Learned estimates of DFT results for known or invented materials (not calculations):

ML-r²SCAN run on Ba4La3Ho4VCd3Ni (P3m1) finished: absorption cross section per unit volume of a small sphere in water from 400 to 700 nm = 23.8 μm²/μm³
ML-r²SCAN run on PdMnY (P4/nmm, #129) finished: absorption cross section per unit volume of a small sphere in water from 400 to 700 nm = 20.2 μm²/μm³
ML-r²SCAN run on AlPtNb (I4mm, #107) finished: absorption cross section per unit volume of a small sphere in water from 400 to 700 nm = 11.9 μm²/μm³
ML-r²SCAN run on ScPt₃Ba (P4mm, #99) finished: absorption cross section per unit volume of a small sphere in water from 400 to 700 nm = 14.9 μm²/μm³
ML-r²SCAN run on Ni₄Cu₆InTi₃Sc₅ (Fmmm, #69) finished: absorption cross section per unit volume of a small sphere in water from 400 to 700 nm = 16.2 μm²/μm³
ML-r²SCAN run on Zn₃Y₂Ge₃ (Pmmm, #47) finished: absorption cross section per unit volume of a small sphere in water from 400 to 700 nm = 12.4 μm²/μm³
ML-r²SCAN run on Ga₄YSc₂ (I4/mmm, #139) finished: absorption cross section per unit volume of a small sphere in water from 400 to 700 nm = 15.8 μm²/μm³
ML-r²SCAN run on RhPdCa (P4₂/mmc, #131) finished: absorption cross section per unit volume of a small sphere in water from 400 to 700 nm = 20.5 μm²/μm³
ML-r²SCAN run on GaMn₃Y₃ (Cmcm, #63) finished: absorption cross section per unit volume of a small sphere in water from 400 to 700 nm = 20.5 μm²/μm³
ML-r²SCAN run on ZnMn₅Ca (P4/mmm, #123) finished: absorption cross section per unit volume of a small sphere in water from 400 to 700 nm = 19.7 μm²/μm³
ML-r²SCAN run on Rh₄Sn₂Al₁₀Ac₃ (Pbam, #55) finished: absorption cross section per unit volume of a small sphere in water from 400 to 700 nm = 13.6 μm²/μm³
ML-r²SCAN run on BiMg₅ (R32, #155) finished: absorption cross section per unit volume of a small sphere in water from 400 to 700 nm = 7.64 μm²/μm³
ML-r²SCAN run on Al₂Cu₂Zr (I4/mmm, #139) finished: absorption cross section per unit volume of a small sphere in water from 400 to 700 nm = 15.9 μm²/μm³
ML-r²SCAN run on Mg₂In₂Te₄Pt₂Au₃ (Immm, #71) finished: absorption cross section per unit volume of a small sphere in water from 400 to 700 nm = 14.1 μm²/μm³
ML-r²SCAN run on In₈NiY₂ (P4/mmm, #123) finished: absorption cross section per unit volume of a small sphere in water from 400 to 700 nm = 12.3 μm²/μm³
ML-r²SCAN run on Ni₆Nb₆Y (P6/mmm, #191) finished: absorption cross section per unit volume of a small sphere in water from 400 to 700 nm = 11.8 μm²/μm³
ML-r²SCAN run on Y2CoAgAl4 (Amm2) finished: absorption cross section per unit volume of a small sphere in water from 400 to 700 nm = 15.5 μm²/μm³
ML-r²SCAN run on Al₁₆Ir₇Sc₆ (Fm3̄m, #225) finished: absorption cross section per unit volume of a small sphere in water from 400 to 700 nm = 17.5 μm²/μm³
ML-r²SCAN run on In₂Au₃La (P6₃/mmc, #194) finished: absorption cross section per unit volume of a small sphere in water from 400 to 700 nm = 18.3 μm²/μm³
ML-r²SCAN run on RhCu₄Sm (F4̄3m, #216) finished: absorption cross section per unit volume of a small sphere in water from 400 to 700 nm = 14.7 μm²/μm³
ML-r²SCAN run on Sn₃Fe₁₈V₁₂Al₅Zr₂ (R3̄m, #166) finished: absorption cross section per unit volume of a small sphere in water from 400 to 700 nm = 9.6 μm²/μm³
ML-r²SCAN run on Zn₂V₂AgPt₂ (C2/m, #12) finished: absorption cross section per unit volume of a small sphere in water from 400 to 700 nm = 12.6 μm²/μm³
ML-r²SCAN run on Pd₂HfMg₂ (Cmmm, #65) finished: absorption cross section per unit volume of a small sphere in water from 400 to 700 nm = 25.8 μm²/μm³
ML-r²SCAN run on AgPtRhFe (P2₁/c, #14) finished: absorption cross section per unit volume of a small sphere in water from 400 to 700 nm = 12.2 μm²/μm³
ML-r²SCAN run on Au₄La₃Ge₂ (C2/m, #12) finished: absorption cross section per unit volume of a small sphere in water from 400 to 700 nm = 20.3 μm²/μm³
ML-r2SCAN+rVV10 run on Bi₃Y₂La (P3̄m1, #164) finished: absorption cross section per unit volume of a small sphere in water from 400 to 700 nm = 11.1 μm²/μm³
ML-r²SCAN run on Ni3Ga2Ge (P63/mmc) finished: absorption cross section per unit volume of a small sphere in water from 400 to 700 nm = 17.2 μm²/μm³
ML-r²SCAN run on Sc2CuAgGa2 (P3m1) finished: absorption cross section per unit volume of a small sphere in water from 400 to 700 nm = 20.3 μm²/μm³
ML-r²SCAN run on PbPd₅As (P2₁, #4) finished: absorption cross section per unit volume of a small sphere in water from 400 to 700 nm = 17.0 μm²/μm³
ML-r²SCAN run on Rh₅MnAs (P4/mmm, #123) finished: absorption cross section per unit volume of a small sphere in water from 400 to 700 nm = 11.9 μm²/μm³
ML-r²SCAN run on AuPdNi₂Ga₄Sr₂ (Amm2, #38) finished: absorption cross section per unit volume of a small sphere in water from 400 to 700 nm = 24.7 μm²/μm³
ML-r²SCAN run on PdNiGe (Fdd2, #43) finished: absorption cross section per unit volume of a small sphere in water from 400 to 700 nm = 15.9 μm²/μm³